Machine-learning estimates for real and hypothetical materials

Calculations on triclinic Ca2AlTiSi2O9F (P1, No. 1) with ML-r2SCAN shifted to the HSE06 gap yield an Abbe coefficient of 40.
With ML-r2SCAN+rVV10 shifted to the HSE06 gap, we obtain for C3H5KN2O5 (Pnnm) an Abbe coefficient of 42.